A Cl atom occupying an O lattice site in Mg5CdO6 in C2/m (at the chemical potential limit most favorable to the defect) was studied in ML-r²SCAN with HSE06 band edges (remark: further charges may be stable), where its defect formation energy at the valence band maximum (q = 0) equals 5.2 eV.

A F atom occupying an O lattice site in Pb2ZrTiO6 in R3m (at the chemical potential limit most favorable to the defect) was studied in ML-r²SCAN with HSE06 band edges (remark: further charges may be stable), where its defect formation energy at the valence band maximum (q = 0) equals 1.1 eV.

Within ML-r²SCAN with HSE06 band edges, an Y atom occupying a Ga lattice site in GaN in P6_3mc (at the chemical potential limit most favorable to the defect) (remark: further charges may be stable) is found to have a defect formation energy at the valence band maximum (q = 0) of 1.7 eV.

A Te self-interstitial in ordered ZnTe0.75S0.25 in P-43m (at the chemical potential limit most favorable to the defect) was studied in ML-r²SCAN with HSE06 band edges (remark: further charges may be stable), where its defect formation energy at the valence band maximum (q = 0) equals 2.4 eV.

The vanadium vacancy in LiV3O8 in C2/c (at the chemical potential limit most favorable to the defect) was studied in ML-r²SCAN with HSE06 band edges (remark: further charges may be stable), where its defect formation energy at the valence band maximum (q = 0) equals 5.6 eV.

An Al atom occupying a Zn lattice site in Zn3InGaO6 in R3m (at the chemical potential limit most favorable to the defect) was studied in ML-r²SCAN with HSE06 band edges (remark: further charges may be stable), where its defect formation energy at the valence band maximum (q = 0) equals 0.3 eV.

Within ML-r²SCAN with HSE06 band edges, an As atom occupying a Sn lattice site in MgSn(BO3)2 in R-3 (at the chemical potential limit most favorable to the defect) (remark: further charges may be stable) is found to have a defect formation energy at the valence band maximum (q = 0) of 1.6 eV.

Interstitial H in Bi2Te2Se in R-3m (in the growth that favours it most) was studied in ML-r²SCAN+rVV10 with HSE06 band edges (remark: further charges may be stable), where its defect formation energy at the valence band maximum (q = 0) equals 1.9 eV.

An As atom occupying an O lattice site in LaOBr in Pmmn (at the chemical potential limit most favorable to the defect) was studied in ML-r²SCAN+rVV10 with HSE06 band edges (remark: further charges may be stable), where its defect formation energy at the valence band maximum (q = 0) equals 2.6 eV.

Within ML-r²SCAN with HSE06 band edges, Ge vacancy in ZrGeTe3 in Pnma (in the growth that favours it most) (remark: further charges may be stable) is found to have a defect formation energy at the valence band maximum (q = 0) of 0.7 eV.

Within ML-r²SCAN+rVV10 with HSE06 band edges, a F atom occupying an O lattice site in ZnGa2O2S2 in P1 (at the chemical potential limit most favorable to the defect) (remark: further charges may be stable) is found to have a defect formation energy at the valence band maximum (q = 0) of 1.6 eV.

N on O's site in Y2Si2O7 in C2/m (in the growth that favours it most) was studied in ML-r²SCAN with HSE06 band edges (remark: further charges may be stable), where its defect formation energy at the valence band maximum (q = 0) equals 2.2 eV.

Within ML-r²SCAN with HSE06 band edges, antisite Se on the As sublattice in CdIn4As4Se in R3m (at the chemical potential limit most favorable to the defect) (remark: further charges may be stable) is found to have a defect formation energy at the valence band maximum (q = 0) of -0.1 eV.

A H interstitial defect in TiGeO4 in F-43m (at the chemical potential limit most favorable to the defect) was studied in ML-r²SCAN with HSE06 band edges (remark: further charges may be stable), where its defect formation energy at the valence band maximum (q = 0) equals 2.2 eV.

An O self-interstitial in BaO in Fm-3m (at the chemical potential limit most favorable to the defect) was studied in ML-r²SCAN with HSE06 band edges (remark: further charges may be stable), where its defect formation energy at the valence band maximum (q = 0) equals 1.3 eV.

A Li atom occupying a Ca lattice site in CaAl2O4 in P2_1/c (at the chemical potential limit most favorable to the defect) was studied in ML-r²SCAN with HSE06 band edges (remark: further charges may be stable), where its defect formation energy at the valence band maximum (q = 0) equals 2.7 eV.